Surrogate-model predictions

Q: What does surrogate HSE06 give for the Ga_O substitutional defect immediately neighbouring Li at an interstitial site in α-quartz SiO2 (remark: shallow levels aren't counted)?
A: The thermodynamic charge transition level (+2/+1) from the valence band is 2.47 eV.